Approximate values from a learned model (not calculations)

Na2LiTi3O6F3 (space group C2/m, no. 12) by ML-r2SCAN+rVV10 -> average electron effective mass 3 m_e
Sc2InAlO6 (space group P21/c) by ML-r²SCAN -> average electron effective mass 1.4 m_e
RbYGe2Se5Te2 (space group C2, no. 5) by ML-r2SCAN+rVV10 -> average electron effective mass 0.5 m_e
NaMg2(SO3)2(OH)·H2O (space group P-1, no. 2) by ML-r2SCAN+rVV10 -> average electron effective mass 3 m_e
Cs2MnI2Br4 (space group I4/mmm, no. 139) by ML-r2SCAN+U+rVV10 -> average electron effective mass 0.8 m_e
MgAl2GeO6 (space group I-42m, no. 121) by ML-r²SCAN -> average electron effective mass 0.4 m_e
K2Li4ZrScF13 (space group P21, no. 4) by ML-r²SCAN -> average electron effective mass 35 m_e
Zn3CoSe4 (space group P-4m2, no. 115) by ML-r2SCAN+rVV10 -> average electron effective mass 4 m_e
Fr2Li2SiO4 (space group P-1, no. 2) by ML-r²SCAN -> average electron effective mass 0.4 m_e
CsRbNaCl3 (space group C2) by ML-r2SCAN+rVV10 -> average electron effective mass 0.4 m_e
ordered CsPbI0.5Br2.5 (space group Amm2, no. 38) by ML-r2SCAN+rVV10 -> average electron effective mass 0.3 m_e
Cd28WSe9S21 (space group R3m) by ML-r2SCAN+rVV10 -> average electron effective mass 0.17 m_e
RbCeMgBr6 (space group P21, no. 4) by ML-r2SCAN+U+rVV10 -> average electron effective mass 48 m_e
TlEu(NO3)2 (space group C2/c, no. 15) by ML-r²SCAN -> average electron effective mass 13 m_e
KTlZnCl4 (space group P21/m, no. 11) by ML-r2SCAN+rVV10, without spin-orbit coupling, over all directions -> average electron effective mass 0.9 m_e
Ba2YInTe5 (space group Cmc21, no. 36) by ML-r²SCAN -> average electron effective mass 0.26 m_e